Predictions of a model fitted to DFT for materials that may not exist (not simulated directly).

Compound & Space group & System & Method & Lattice thermal diffusivity [mm²/s] \\
\hline
Dy(SiO$_{3}$)Cl & Pnma, no. 62 & temp. 300 K & ML-r2SCAN & 1.80 \\
Ca3WO6 & R-3 & at 300 K & ML-r2SCAN & 2.96 \\
Ca4V3O7 & Immm & at 300 K & ML-r²SCAN+U & 5.7 \\
zinc silicon arsenide & I-42d, no. 122 & temp. 300 K & ML-r²SCAN+rVV10 & 13.2 \\
C$_{12}$H$_{14}$O$_{2}$ & P-1, no. 2 & temp. 300 K & ML-r2SCAN & 1.38 \\
Na$_{2}$PtC$_{2}$ & P-3m1, no. 164 & temp. 300 K & ML-r2SCAN & 5.2 \\
Sr2Y4Cu2Te7S2 & Fmm2 & at 300 K & ML-r²SCAN+rVV10 & 0.66 \\
CuSnSb$_{2}$ & I-42d, no. 122 & temp. 300 K & ML-r²SCAN+rVV10 & 4.3 \\